Machine-learning estimates for possibly hypothetical materials

Calculations on Zr3Sr deposited on ZrO2 with ML-r2SCAN meta-GGA (remark: a learned potential made the glass) yield a rigid work of separation of 3.17 J/m².
Calculations on Fd-3m YNi2(100) on R-3m Ba3V2O8(01-12) with ML-r²SCAN+rVV10 (remark: this method failed a lab check) yield a W_sep of 1.30 J/m².
Calculations on a CaZnF4(101) [I41/a]/YF3(101) [Pnma] junction with ML-r²SCAN+rVV10 with HSE06 band edges yield an Ev(CaZnF4) - Ev(YF3) of 0.95 eV.
With ML-r2SCAN meta-GGA, we obtain for HgHfO3 in P32 a bulk modulus B of 143 GPa.
With ML-r²SCAN+rVV10, we obtain for amorphous Si50Li37Ba13 oxide (remark: a learned potential made the glass) a ρ of 3.02 g cm⁻³.
Calculations on TaN(10-10) [P-6m2] on SrAgP(10-10) [P63/mmc] with ML-r²SCAN+rVV10 with HSE06 band edges (remark: this method failed a lab check) yield a Schottky barrier to the conduction band of 1.09 eV.
Calculations on a-Se0.79As0.12Sb0.09 with ML-r²SCAN with HSE06's shift (remark: a learned potential made the glass; this method failed a lab check) yield an estimated optical gap E_opt from Tauc extrapolation of 1.37 eV.
Calculations on Nb3Al in Pm-3n with ML-r2SCAN meta-GGA yield an intraband plasma frequency of 4.45 eV.